crystal  symmetry  system  theory  ionisation energy [eV]
Hg₂Cd₂ZnTe₅ (112)  No. 119  from the bulk band edges  ML-HSE06 hybrid DFT  5.44
Cs₂Co₃Ge₂B₉ (010)  No. 64  from the bulk band edges  ML-r2SCAN meta-GGA  1.82
SrMg3SiN4  P42/m  (201) surface, from the bulk band edges  ML-r2SCAN meta-GGA  3.50
ZnSiN₂ (110)  No. 122  from the bulk band edges  ML-r2SCAN meta-GGA  6.55
KNa₁₁BiNb₃O₁₆ (001)  No. 5  from the bulk band edges  ML-r2SCAN meta-GGA  3.83
TeS (10-14)  No. 152  from the bulk band edges  ML-HSE06 hybrid DFT  5.41
ordered Mg₀.₅Hg₀.₅O (201)  No. 15  from the bulk band edges  ML-r2SCAN meta-GGA  6.07
Ag₂Se₂O₇ (10-1)  No. 2  from the bulk band edges  ML-r2SCAN meta-GGA  6.98
Li2SnF6  P42/mnm  (101) surface, from the bulk band edges  ML-r2SCAN meta-GGA  9.83
Ca4V2O9  P21/m  (100) surface, from the bulk band edges  ML-HSE06 hybrid DFT  7.03
RbAgTiO₃ (110)  No. 15  from the bulk band edges  ML-HSE06 hybrid DFT  4.75
BaNb₂V₂O₁₁ (01-12)  No. 166  from the bulk band edges  ML-HSE06 hybrid DFT  9.75